ML-estimated E_g of Na2Ga2SnTe6 is 1.08 eV at RT. ML-estimated bulk modulus of Er<sub>2</sub>SrAl<sub>2</sub>O<sub>7</sub> is 182 GPa at RT. ML-estimated Hill shear modulus of NaSmSe<sub>2</sub> is 24.7 GPa at RT. ML-estimated E_g of Ag0.3Na0.7Br is 4.04 eV at RT. ML-estimated thermal conductivity of RbTlTe is 0.59 W/(m K) at RT. ML-estimated E_g of CaW0.22Mo0.78Se4 is 2.19 eV at RT. ML-estimated E_g of tetragonal NdSmSeO<sub>2</sub> [I4/mmm] is 3.05 eV at RT. ML-estimated lattice constant c of tetragonal W<sub>0.1</sub>Hf<sub>0.9</sub>Al<sub>3</sub> (I4/mmm) is 12.97 angstroms at RT.